ML estimates for materials that may not exist (not first-principles results)

compound & method & remark & effective work function [eV] \\
\hline
Al3Cd on amorphous SiO2 & ML-r²SCAN & a learned potential made the glass; this method failed a lab check & 3.82 \\